Crystal & Symmetry & Theory & Absorption coefficient at 589 nm from direct transitions [per μm] \\
\hline
TiFeRuSi & F$\bar{4}$3m, No. 216 & ML-r2SCAN shifted to the HSE06 gap & 6.2 \\
BaAlH$_5$ & Pna2$_1$, No. 33 & ML-r2SCAN shifted to the HSE06 gap & 0.0 \\